monolayer PtSe2 in contact with ZrSiS
functional: ML-r²SCAN+rVV10
work of adhesion W_adh for rigid separation: 0.30 J m⁻²

monolayer PtSe2 in contact with Ru(10-10)
functional: ML-r²SCAN+rVV10
work of adhesion W_adh for rigid separation: 2.58 J m⁻²

monolayer MoS2 in contact with WSi2(110)
functional: ML-r²SCAN+rVV10
work of adhesion W_adh for rigid separation: 0.95 J m⁻²

monolayer α-In2Se3 (octahedral In down) in contact with In(101)
functional: ML-r²SCAN+rVV10
work of adhesion W_adh for rigid separation: 0.54 J m⁻²

monolayer GeS in contact with 1T-TaS2
functional: ML-r²SCAN+rVV10
work of adhesion W_adh for rigid separation: 0.33 J m⁻²

monolayer BiOCl in contact with Tl(10-10)
functional: ML-r²SCAN+rVV10
work of adhesion W_adh for rigid separation: 0.30 J m⁻²

monolayer PdSe2 on Re(0001)
functional: ML-r²SCAN+rVV10
work of adhesion W_adh for rigid separation: 4.02 J m⁻²

monolayer GaSe in contact with RhTe2
functional: ML-r²SCAN+rVV10
work of adhesion W_adh for rigid separation: 0.26 J m⁻²

monolayer MoSSe (S side down) in contact with VS2
functional: ML-r²SCAN+rVV10
work of adhesion W_adh for rigid separation: 0.34 J m⁻²

monolayer PdS2 in contact with Cu(111)
functional: ML-r²SCAN+rVV10
work of adhesion W_adh for rigid separation: 1.29 J m⁻²

monolayer arsenene in contact with VTe2
functional: ML-r²SCAN+rVV10
work of adhesion W_adh for rigid separation: 0.26 J m⁻²

monolayer SnS in contact with Ti(10-11)
functional: ML-r²SCAN+rVV10
work of adhesion W_adh for rigid separation: 4.85 J m⁻²